Surrogate-model predictions

Task: estimate the ML-predicted HSE06 result for a nearest-neighbor pair of S substituting for Si and O in place of one C atom in 3C-SiC (F-43m).
Answer: binding energy of the neutral pair 2.5 eV